Estimates, from a fitted model

ML-estimated elastic constant C11 [GPa]:
CeB5.7Ni0.3 411
LaYbNi5Ge14 171
Be2SiO3.9Se0.1 313
CaRu4Sn12 166
Al3.95Rh0.05C3 326
Zn4CdGe2O9 145
LaTlSe2 68
Ag0.9Au0.1 138
CsKBr2 33.4
V1.5Sn2.5 145
Zr0.99Hf0.01N0.93 516
LuMn2B2C 348
Xe0.92Ho0.08 (Fm-3m) 8.0
TlFeAg2F5 71
Yb2Si2B2Rh5 309
LuNi 134